At the ML-DFT (r2SCAN) level, Co2Rh3Pt3 (space group I4mm) shows a mean sound speed of 3.08 km s⁻¹. According to ML-r²SCAN+rVV10, KTcBrCl$_{6}$ (space group C2/c) has a m*$_{DOS}$,h of 9.9 m₀.